# ML estimates for materials that may not exist (not calculations)

AgPaVS4 (Imma) by ML-r2SCAN -> electron effective mass m* 5.3 m0
Si0.96875Ge0.03125/Si0.4375Ge0.5625 on Si0.625Ge0.375(001) by ML-HSE06 with spin–orbit coupling (remark: this method failed a lab check) -> valence band offset Ev(Si0.96875Ge0.03125) − Ev(Si0.4375Ge0.5625) -0.38 eV
silicon magnesium oxynitride glass (Mg/(Si+Mg) = 0.09, N/(N+O) = 0.32) by ML-r2SCAN (remark: a learned potential made the glass) -> energy of formation per atom -2.22 eV/atom
Na3AgO2 (Ibam, #72), F incorporated on the O sublattice (FO) by ML-r2SCAN with HSE06 band edges (remark: further charges may be stable) -> transition level ε(+/0) measured from the VBM 1.71 eV
Fr5CuO2Se (P4/mmm) by ML-r2SCANh -> estimated energy gap 1.43 eV
Th2BSn (P6_3/mmc, #194), (10-12) facet by ML-r2SCAN+rVV10 -> surface formation energy 1.28 J m-2
film of crystalline TcW on a-Al2O3, with 2 O/nm² at the interface by ML-r2SCAN (remark: a learned potential made the glass; this method failed a lab check) -> effective work function 4.51 eV
CuC2H6SeCl (P2_1/c, #14), (100) facet by ML-r2SCAN+rVV10 -> valence band maximum below the vacuum level 4.24 eV
K2ZrTeO6 (Fm-3m, #225) by ML-r2SCAN -> electron effective mass m* 0.49 m0
Ga(010) on AlF3(11−20) (rhombohedral trifluoride structure) by ML-r2SCAN+rVV10 with HSE06 band edges -> barrier height ΦBn 2.17 eV
AlSb(111)B/RbLaSe2(10-14) heterostructure by ML-r2SCAN+rVV10 with HSE06 band edges -> valence band offset Ev(AlSb) − Ev(RbLaSe2) 1.45 eV
Si0.96Zn0.04O1.96 glass by ML-r2SCAN+rVV10 (remark: a learned potential made the glass) -> material density 2.27 g/cm^3
RbCaSb (P4/nmm, #129) by ML-r2SCAN+rVV10 (remark: without LO-TO splitting) -> ω_max(Γ) 205 cm^-1
AuCu3 on Si(001) by ML-r2SCAN with HSE06 band edges (remark: this method failed a lab check) -> barrier height ΦBn 0.56 eV
YCu8In3 (R3m, #160) by ML-r2SCAN -> shear modulus 51 GPa
amorphous Cu40B37Ni15Zr8 by ML-r2SCAN (remark: a learned potential made the glass; the modulus is about 15% above a fully relaxed glass's) -> Young's modulus E 149 GPa